formula; symmetry; method; result
triclinic C₁₆H₁₀Al₄O₁₂S₄; No. 2; ML-r2SCAN+rVV10; energy separation between the two highest valence bands 0.176 eV
Y6NiBiI; P-62m; ML-r2SCAN+rVV10; root mean square (RMS) electron velocity on the Fermi surface 2.14 ×10⁵ m/s
rhombohedral La₃CuPd₂Au₃; No. 148; ML-r²SCAN; imaginary part of the dielectric constant due to interband transitions at 0.5 eV 74
cubic K₂Ca₃WCl₁₂; No. 198; ML-r²SCAN; shear sound velocity 1.78 km/s
tetragonal Mn₂NiAu; No. 123; ML-r²SCAN; average interband contribution to Im(ε) in the 800–2500 nm range 23.0
Fe5Si5B4As2; P-3m1; ML-r²SCAN; magnitude of the spin polarization at the Fermi level 1.0 %
NiPb2HgF8; Pbcm; ML-r²SCAN; c-axis hole mass mh,c 6.6 m₀
trigonal RbInMgCl₆; No. 149; ML-r2SCAN + spin-orbit coupling; valence-band spin splitting Δv 11.68 meV
monoclinic K₅PaO₅; No. 15; ML-r2SCAN + spin-orbit coupling; CB spin splitting 0.0 meV
rhombohedral Y₂InBi; No. 166; ML-r²SCAN; atomization energy per atom 3.96 eV atom⁻¹
rhombohedral Ba₂MoN₆; No. 166; ML-HSE06; magnetic moment per atom 0.000 μB/atom
orthorhombic Sr₂LaZn₃Ag; No. 65; ML-r²SCAN; imaginary part of the dielectric constant due to interband transitions at 3 eV 4.83
tetragonal Zr₄Mo₃IrO₁₆; No. 113; ML-r²SCAN; width of the photon-energy range with hyperbolic dispersion 0.030 eV
trigonal Sr₁₀LaCeCu₆Si₆; No. 164; ML-r²SCAN; K 33 GPa
trigonal MnIn₄Ag₃S₁₀; No. 156; ML-r²SCAN; unscreened free-carrier plasma energy ħω_p 1.21 eV
orthorhombic Cu₂PdSi; No. 63; ML-r²SCAN; width of the photon-energy range with hyperbolic dispersion 0.000 eV